At the ML-DFT (r2SCAN) level, Nb3Tc on amorphous Al2O3 with 2 O/nm² between them (remark: a learned potential made the glass; this method failed a lab check) shows a Φm,eff of 4.02 eV.

According to ML-DFT (r2SCAN), Cu3Ta on amorphous HfO2 (remark: a learned potential made the glass; this method failed a lab check) has a Φm,eff of 3.92 eV.

According to ML-DFT (r2SCAN), the crystalline Nb3Ru/amorphous ZrO2 interface (remark: a learned potential made the glass; this method failed a lab check) has a Φm,eff of 3.80 eV.

At the ML-DFT (r2SCAN) level, the Sb3Nb/amorphous Al2O3 interface, interfacial oxygen 7 nm⁻² (remark: a learned potential made the glass; this method failed a lab check) shows a Φm,eff of 5.23 eV.

According to ML-DFT (r2SCAN), the Ga3La/amorphous SiO2 interface (remark: a learned potential made the glass; this method failed a lab check) has a Φm,eff of 3.29 eV.

At the ML-DFT (r2SCAN) level, ZrW on amorphous SiO2 (remark: a learned potential made the glass; this method failed a lab check) shows a Φm,eff of 3.66 eV.

According to ML-DFT (r2SCAN), the Ti3V/amorphous SiO2 interface (remark: a learned potential made the glass; this method failed a lab check) has a Φm,eff of 3.75 eV.

At the ML-DFT (r2SCAN) level, crystalline MoWN2 on amorphous Al2O3 with 2 O/nm² between them (remark: a learned potential made the glass; this method failed a lab check) shows a Φm,eff of 4.38 eV.

At the ML-DFT (r2SCAN) level, the MoPb/amorphous HfO2 interface (remark: a learned potential made the glass; this method failed a lab check) shows a Φm,eff of 4.16 eV.

At the ML-DFT (r2SCAN) level, the crystalline HfY/amorphous HfO2 interface (remark: a learned potential made the glass; this method failed a lab check) shows a Φm,eff of 3.38 eV.

At the ML-DFT (r2SCAN) level, the Tc3Au/amorphous ZrO2 interface (remark: a learned potential made the glass; this method failed a lab check) shows a Φm,eff of 4.38 eV.

According to ML-DFT (r2SCAN), the AlRu/amorphous SiO2 interface (remark: a learned potential made the glass; this method failed a lab check) has a Φm,eff of 4.03 eV.

At the ML-DFT (r2SCAN) level, the crystalline Ta3Be/amorphous Al2O3 interface, interfacial oxygen 4.5 nm⁻² (remark: a learned potential made the glass; this method failed a lab check) shows a Φm,eff of 3.94 eV.

At the ML-DFT (r2SCAN) level, crystalline Zr3AlC4 on amorphous Al2O3 (remark: a learned potential made the glass; this method failed a lab check) shows a Φm,eff of 3.54 eV.

According to ML-DFT (r2SCAN), the largely disordered PbW/amorphous Al2O3 interface, interfacial oxygen 2 nm⁻² (remark: a learned potential made the glass; this method failed a lab check) has a Φm,eff of 4.28 eV.

According to ML-DFT (r2SCAN), the crystalline Zr3TaC4/amorphous HfO2 interface (remark: a learned potential made the glass; this method failed a lab check) has a Φm,eff of 4.14 eV.

At the ML-DFT (r2SCAN) level, the largely disordered Hf3Be/amorphous HfO2 interface, interfacial oxygen 4.5 nm⁻² (remark: a learned potential made the glass; this method failed a lab check) shows a Φm,eff of 3.54 eV.

According to ML-DFT (r2SCAN), the SbW/amorphous ZrO2 interface (remark: a learned potential made the glass; this method failed a lab check) has a Φm,eff of 4.50 eV.

According to ML-DFT (r2SCAN), Hf3Y on amorphous SiO2 (remark: a learned potential made the glass; this method failed a lab check) has a Φm,eff of 3.34 eV.

According to ML-DFT (r2SCAN), the Tc3Mo/amorphous Al2O3 interface (remark: a learned potential made the glass; this method failed a lab check) has a Φm,eff of 4.14 eV.

At the ML-DFT (r2SCAN) level, the BaSb/amorphous HfSiO4 interface, interfacial oxygen 4.5 nm⁻² (remark: a learned potential made the glass; this method failed a lab check) shows a Φm,eff of 4.09 eV.

According to ML-DFT (r2SCAN), crystalline HfTiN2 on amorphous Al2O3 (remark: a learned potential made the glass; this method failed a lab check) has a Φm,eff of 3.22 eV.

At the ML-DFT (r2SCAN) level, the crystalline Ti3VN4/amorphous HfO2 interface (remark: a learned potential made the glass; this method failed a lab check) shows a Φm,eff of 3.80 eV.

According to ML-DFT (r2SCAN), crystalline HfCdN2 on amorphous Al2O3 (remark: a learned potential made the glass; this method failed a lab check) has a Φm,eff of 4.12 eV.